{"compound": "KLuZnO3", "space_group": "Cmcm", "method": "ML-r²SCAN+rVV10 shifted to the HSE06 gap", "absorption threshold for vertical transitions at α = 1 μm⁻¹ [eV]": 4.38}
{"compound": "Ba4CoSi2O10", "space_group": "R3c", "method": "ML-r²SCAN shifted to the HSE06 gap", "absorption threshold for vertical transitions at α = 1 μm⁻¹ [eV]": 2.59}
{"compound": "Ca3GaInO6", "space_group": "R-3c", "method": "ML-r²SCAN shifted to the HSE06 gap", "absorption threshold for vertical transitions at α = 1 μm⁻¹ [eV]": 4.83}
{"compound": "K9Po3H4", "space_group": "R-3m", "method": "ML-r²SCAN+rVV10 shifted to the HSE06 gap", "absorption threshold for vertical transitions at α = 1 μm⁻¹ [eV]": 2.38}
{"compound": "BaAgIrF6", "space_group": "P-31c", "method": "ML-r²SCAN shifted to the HSE06 gap", "absorption threshold for vertical transitions at α = 1 μm⁻¹ [eV]": 4.45}
{"compound": "Th3CrPoO11", "space_group": "Fm-3m", "method": "ML-r²SCAN shifted to the HSE06 gap", "absorption threshold for vertical transitions at α = 1 μm⁻¹ [eV]": 2.16}
{"compound": "ScAgOS", "space_group": "R-3m", "method": "ML-r²SCAN shifted to the HSE06 gap", "absorption threshold for vertical transitions at α = 1 μm⁻¹ [eV]": 2.76}
{"compound": "Ba2PbUO6", "space_group": "R-3", "method": "ML-r²SCAN+rVV10 shifted to the HSE06 gap", "absorption threshold for vertical transitions at α = 1 μm⁻¹ [eV]": 3.72}
{"compound": "gallium orthoborate", "space_group": "Pnma", "method": "ML-r²SCAN shifted to the HSE06 gap", "absorption threshold for vertical transitions at α = 1 μm⁻¹ [eV]": 6.30}
{"compound": "Li6Hg2Te3S11", "space_group": "Cmc21", "method": "ML-r²SCAN+rVV10 shifted to the HSE06 gap", "absorption threshold for vertical transitions at α = 1 μm⁻¹ [eV]": 2.64}
{"compound": "Ba4La3F17", "space_group": "P1", "method": "ML-r²SCAN shifted to the HSE06 gap", "absorption threshold for vertical transitions at α = 1 μm⁻¹ [eV]": 8.73}
{"compound": "KAgZrTeS2", "space_group": "P21/m", "method": "ML-r²SCAN shifted to the HSE06 gap", "absorption threshold for vertical transitions at α = 1 μm⁻¹ [eV]": 1.36}
{"compound": "KNaTlF5", "space_group": "C2/c", "method": "ML-r²SCAN shifted to the HSE06 gap", "absorption threshold for vertical transitions at α = 1 μm⁻¹ [eV]": 5.61}
{"compound": "Li2IrH2F8", "space_group": "C2/m", "method": "ML-r²SCAN shifted to the HSE06 gap", "absorption threshold for vertical transitions at α = 1 μm⁻¹ [eV]": 2.51}
{"compound": "Al2SnOCl6", "space_group": "P21/c", "method": "ML-r²SCAN+rVV10 shifted to the HSE06 gap", "absorption threshold for vertical transitions at α = 1 μm⁻¹ [eV]": 5.06}
{"compound": "antimonous sulfate", "space_group": "R-3c", "method": "ML-r²SCAN shifted to the HSE06 gap", "absorption threshold for vertical transitions at α = 1 μm⁻¹ [eV]": 5.39}